amorphous Ag3Ge8S13Te76; ML-r2SCAN+rVV10 (remark: a learned potential made the glass); Young's modulus of elasticity 21 GPa
cubic Y3Al5O12(110) grown on orthorhombic InOF(101), lattice match 2; ML-r2SCAN+rVV10 (remark: this method failed a lab check); interface separation energy 2.0 J/m²
tetragonal Ta3B2(100) grown on palmierite-type Ba3P2O8(0001); ML-r2SCAN+rVV10 (remark: this method failed a lab check); interface separation energy 1.0 J/m²
C8H15AlZr4O8P2 (P-1); ML-r2SCAN+rVV10; enthalpy of formation -1.2 eV/atom
C10H14Cl2RhN2O2 (P-1); ML-HSE06; estimated bandgap energy 3.0 eV
NiIrCl6 (P3); ML-r2SCAN+U (remark: without LO-TO splitting); maximum zone-center phonon frequency (no LO-TO splitting) 342 cm^-1
Cu2GaSbS4 (Pmn21); ML-DD-r2SCANH with spin-orbit coupling; estimated bandgap energy 1.4 eV
ZrNiPd2(001) (P4/mmm); ML-r2SCAN; surface energy per unit area 2.1 J/m²
Cs4CeY3S8 (R-3m), migration of the yttrium interstitial, ion charge: 2, path: the easiest; ML-HSE06 on a learned potential's paths; diffusion barrier 1.7 eV
orthorhombic MoO3(100)/SiO2(001) (I-42d) heterojunction; ML-r2SCAN+rVV10 with HSE06 band edges; band offset VBM(MoO3) − VBM(SiO2) 0.2 eV
Sc3O4Cl (Cmcm), chlorine-site vacancy; ML-r2SCAN with HSE06 band edges (remark: further charges may be stable); (+/0) donor level above the valence band 4.5 eV
W3Nb3Os2 (R32); ML-r2SCAN; enthalpy of formation -0.2 eV/atom